Surrogate-model predictions

ML-estimated HSE06 predicts that a nearest-neighbor Ti_Ga–Fᵢ pair in monoclinic Ga₂O₃ has a binding energy of the complex ((Ti_Ga-Fᵢ)⁺ from Ti_Ga⁺ + Fᵢ⁰, positive if bound) of 0.25 eV.

surrogate HSE06 predicts that a nearest-neighbor Ge_C–Cᵢ pair in 4H-SiC has a binding energy of the complex ((Ge_C-Cᵢ)²⁺ from Ge_C⁰ + Cᵢ²⁺, positive if bound) of 0.95 eV.

surrogate HSE06 predicts that a nearest-neighbor F_O–La_Hf pair in HfO₂ [Pca2₁, orthorhombic] has a binding energy of the complex (Fermi level at the host's own trapped hole's level, positive if bound) of 0.01 eV.

ML-HSE06 predicts that a nearest-neighbor Mg_Ga–Va_N pair in GaN has a binding energy of the complex (neutral pair from neutral constituents, positive if bound) of 3.9 eV.